Output of a DFT surrogate for materials that may not exist (not simulated directly)

ML-HSE06 + SOC run on In0.0625Ga0.9375As0.8125P0.1875/InxGa1−xAs (x = 0.5) heterojunction, strained to InP (001) (remark: this method failed a lab check) finished: hole barrier from the first layer into the second = 0.12 eV
ML-HSE06 + SOC run on InAs/AlAs0.0625Sb0.9375 on GaSb(001) (remark: this method failed a lab check) finished: hole barrier from the first layer into the second = -0.16 eV
ML-HSE06 + SOC run on InxAl1−xP (x = 0.25)/Al0.5625Ga0.4375As0.8125P0.1875 heterojunction, strained to AlAs0.25Sb0.75 (001) (remark: this method failed a lab check) finished: hole barrier from the first layer into the second = -0.36 eV
ML-HSE06 + SOC run on In0.25Ga0.75P/In0.5Al0.5P on Al0.25Ga0.75P(001) (remark: this method failed a lab check) finished: hole barrier from the first layer into the second = 0.21 eV
ML-HSE06 + SOC run on InAs1−xPx (x = 0.375)/InxAl1−xAs (x = 0.25) heterojunction, strained to GaAs (001) (remark: this method failed a lab check) finished: hole barrier from the first layer into the second = 0.43 eV
ML-HSE06 + SOC run on InxAl1−xP (x = 0.625)/In0.25Ga0.75As0.9375P0.0625 heterojunction, strained to GaAs (001) (remark: this method failed a lab check) finished: hole barrier from the first layer into the second = -0.68 eV
ML-HSE06 + SOC run on AlxGa1−xN (x = 0.0625)/In0.25Al0.4375Ga0.3125N heterojunction, strained to GaN (0001) (remark: this method failed a lab check) finished: hole barrier from the first layer into the second = -0.05 eV
ML-HSE06 + SOC run on InxGa1−xP (x = 0.25)/ZnxCd1−xSe (x = 0.5) heterojunction, strained to GaAs (001) (remark: this method failed a lab check) finished: hole barrier from the first layer into the second = 0.33 eV
ML-HSE06 + SOC run on Al0.75Ga0.25As0.6875Sb0.3125/GaAs1−xSbx (x = 0.5625) heterojunction, strained to In0.625Al0.375As (001) (remark: this method failed a lab check) finished: hole barrier from the first layer into the second = -0.44 eV
ML-HSE06 + SOC run on Si0.875Ge0.03125Sn0.09375/In0.5625Ga0.4375As0.25P0.75 on Si0.25Ge0.75(001) (remark: this method failed a lab check) finished: hole barrier from the first layer into the second = 0.20 eV
ML-HSE06 + SOC run on GaAs1−xSbx (x = 0.75)/InAs0.6875P0.0625Sb0.25 heterojunction, strained to In0.9375Al0.0625As (001) (remark: this method failed a lab check) finished: hole barrier from the first layer into the second = 0.22 eV
ML-HSE06 + SOC run on Si1−xGex (x = 0.875)/Si1−xGex (x = 0.375) heterojunction, strained to Ge (110) (remark: this method failed a lab check) finished: hole barrier from the first layer into the second = 0.29 eV
ML-HSE06 + SOC run on Al0.6875Ga0.3125P0.8125Sb0.1875/Sn heterojunction, strained to GaAs (001) (remark: this method failed a lab check) finished: hole barrier from the first layer into the second = -0.98 eV
ML-HSE06 + SOC run on Al0.625Ga0.375As0.125P0.875/In0.25Al0.125Ga0.625As0.875P0.125 heterojunction, strained to AlAs (110) (remark: this method failed a lab check) finished: hole barrier from the first layer into the second = -0.60 eV
ML-HSE06 + SOC run on InxAl1−xAs (x = 0.5)/AlAs heterojunction, strained to GaP (110) (remark: this method failed a lab check) finished: hole barrier from the first layer into the second = 0.52 eV
ML-HSE06 + SOC run on Al0.6875Ga0.3125As0.5P0.5/GaP heterojunction, strained to AlP (001) (remark: this method failed a lab check) finished: hole barrier from the first layer into the second = -0.05 eV